Estimates, from a fitted model

# ML-estimated bandgap [eV]; ML-estimated Youngs modulus [GPa]; ML-estimated high-frequency dielectric constant; ML-estimated thermal conductivity [W/(m K)]; ML-estimated melting point [K]
Pr$_4$TiSe$_4$O$_4$ (C2/m, no. 12): 0.39 95 7.3 1.48 1835
LuZnAsO: 1.79 105 9.3 2.83 1858
LiY$_2$OsO$_6$: 1.55 161 4.87 2.76 1870
Nb2Ag0.26Cs0.74AsS10: 1.61 31.9 6.1 1.10 907
Pb$_{0.92}$Ag$_{0.08}$Se: 0.34 57 19.8 0.71 1172
Ge$_{0.1}$Sn$_{0.9}$Se: 0.84 42.7 16.5 0.90 931
Ba$_2$AgGe$_3$: 0.33 71 15.0 1.09 1295
KScCd$_5$HgTe$_8$: 1.23 32.9 7.4 0.52 1087